Machine-learned estimates follow: all values approximate what the named method would give, and none is a calculation or measurement. Some random noise has been added.

Our surrogate HSE06 hybrid DFT estimate of the association energy (isolated defects minus complex) for neutral defects for a H interstitial adjacent to a P atom occupying a La lattice site in hexagonal La2O3 is about 1.31 eV.
Estimated pair binding energy for neutral pair from neutral constituents (positive if bound) for an Ag–Sr defect pair (Agᵢ–Sr_Zn) in zinc-blende ZnS (surrogate HSE06 hybrid DFT): 0.68 eV.
System: F_O–Pt_Si in alpha-quartz SiO₂ (P3₂21); functional: surrogate HSE06 hybrid DFT; E_bind for neutral defects (positive means attraction): about 6.3 eV.
Evaluating the pairing energy (neutral defects, energy released on pairing) for a vacancy of Hf next to interstitial Co in HfZrO4 (Pc, an ordered alloy) with surrogate HSE06 hybrid DFT gives 8.7 eV.
Note on Bi on Ga's site next to interstitial Ni in zinc-blende GaAs (F-43m): binding energy of the complex (neutral pair from neutral constituents, isolated defects minus complex) with surrogate HSE06 hybrid DFT is about 0.4 eV.
When a complex of nickel at the zirconium position and sulfur at the oxygen position in monoclinic zirconia is treated with surrogate HSE06 hybrid DFT, the E$_{bind}$ for neutral defects (energy cost of separating the pair) is 2.22 eV.
For the E_b for neutral pair from neutral constituents (isolated defects minus complex) of the Mo_i-Li_i complex in hexagonal lanthanum oxide (P-3m1), surrogate HSE06 hybrid DFT yields 0.9 eV.
With exchange and correlation described by surrogate HSE06 hybrid DFT, the binding energy (positive if they attract) (between neutral defects) for a rhenium-on-boron substitution paired with a zinc-on-boron substitution in zinc-blende boron nitride is 1.1 eV.
Surrogate HSE06 hybrid DFT binding energy (neutral pair from neutral constituents, energy released on pairing) for the (C_{S} + Pd_{i}) complex in 2H-WS2: 2.5 eV.
Question: For a vacancy of C next to Cu on Si's site in 4H-SiC (P63mc), what is the binding energy of the complex (neutral defects, energy cost of separating the pair) in surrogate HSE06 hybrid DFT? Answer: about 4.7 eV.
Modelling the Bi–N complex (BiO–NO) in A-La2O3 with surrogate HSE06 hybrid DFT, one finds that the Eb (neutral pair from neutral constituents, positive means attraction) is 1.11 eV.
Property: pairing energy for neutral defects (energy cost of separating the pair); system: Nb_{i}-Cu_{i} in 4H-silicon carbide; surrogate HSE06 hybrid DFT value: 1.46 eV.
Method: surrogate HSE06 hybrid DFT; property: association energy (neutral pair from neutral constituents, > 0 is attractive); structure: a vacancy of Te next to interstitial Nb in zinc-blende CdTe (F-43m); value: 0.5 eV.
For reference, the surrogate HSE06 hybrid DFT binding energy of the complex (isolated defects minus complex) for neutral defects for Br on Se's site next to Zn on W's site in 2H-WSe2 (P63/mmc) is about 2.20 eV.
Entry for Bi on O's site next to interstitial Al in cubic Sc2O3 (Ia-3): surrogate HSE06 hybrid DFT association energy (neutral defects, isolated defects minus complex) = 2.9 eV.
For P on S's site next to interstitial Ru in zinc-blende ZnS (F-43m), we find the surrogate HSE06 hybrid DFT E_bind (positive = bound) for neutral defects to be about 3.6 eV.
Based on surrogate HSE06 hybrid DFT, the binding energy of the complex (isolated defects minus complex) for neutral defects for the molybdenum–boron complex (Mo_i–B_i) in GaSb-I is estimated at 2.29 eV.
